Output of a DFT surrogate for real and hypothetical materials

Calculations on 4H-SiC covered by amorphous Al0.5La0.5O1.29N0.14 with ML-r2SCAN with hybrid band edges (remark: a learned potential made the glass; this method failed a lab check) yield a conduction band step from the semiconductor to the insulator of 0.71 eV.